{"formula": "ScMn2YO6", "sg": "R3", "xc": "ML-r2SCAN+U", "Pugh's ratio B/G": 2.31}
{"formula": "tetragonal Mg₆Cu₃AsP₂O₁₆", "sg": "P4/mmm", "xc": "ML-r²SCAN", "K [GPa]": 133}
{"formula": "trigonal Ti₃C₂O(PO₄)₆", "sg": "P3̄1c", "xc": "ML-r2SCAN + spin-orbit coupling", "band gap Eg including spin-orbit coupling (r2SCAN) [eV]": 2.82}
{"formula": "monoclinic Zr₁₀Sc₂Al₃Sn₇Mo₇", "sg": "C2/m", "xc": "ML-r²SCAN", "ρ_calc [g/cm3]": 7.36}
{"formula": "AgCa2F5", "sg": "Cmcm", "xc": "ML-r²SCAN", "zero-point energy [meV atom⁻¹]": 41.7}
{"formula": "RbCuCeS3", "sg": "Cmcm", "xc": "ML-r²SCAN", "polaron binding energy Ep (holes) [meV]": 79}
{"formula": "monoclinic Sr₄SiN₄", "sg": "P2₁/c", "xc": "ML-r²SCAN", "linear birefringence": 0.075}
{"formula": "Rb3Bi2Br9", "sg": "P21/c", "xc": "ML-r2SCAN+rVV10", "splitting of the top two valence bands [eV]": 0.013}
{"formula": "AcInSeS", "sg": "I-4m2", "xc": "ML-r2SCAN+rVV10", "speed of sound (transverse waves) [km s⁻¹]": 1.86}
{"formula": "SrPdPtSb2", "sg": "I-4m2", "xc": "ML-r²SCAN", "imaginary part of the interband dielectric function at 1 eV": 17.4}
{"formula": "orthorhombic NaSrAlF₆", "sg": "Pna2₁", "xc": "ML-r²SCAN", "specific heat at constant volume at 298 K [kJ/(kg K)]": 0.740}
{"formula": "Sc5Si2Te2", "sg": "Cmce", "xc": "ML-r²SCAN", "vibrational Helmholtz free energy at 1000 K [meV atom⁻¹]": -360}
{"formula": "hexagonal ZrNi₂Al", "sg": "P6₃/mmc", "xc": "ML-r²SCAN", "K [GPa]": 161}
{"formula": "orthorhombic TiTeO₄", "sg": "Pbcn", "xc": "ML-r2SCAN + spin-orbit coupling", "valence-band spin-splitting constant [eV Å]": 0.0000}
{"formula": "triclinic Ca₃Bi₂P₃O₁₄", "sg": "P1̄", "xc": "ML-r²SCAN", "formation energy E_f calculated with spin–orbit coupling (SOC) [eV/atom]": -2.51}
{"formula": "tetragonal Ba₂Ga₁₂SnPb₃", "sg": "P4/mmm", "xc": "ML-r²SCAN", "imaginary part of the interband dielectric function at 1 eV": 61}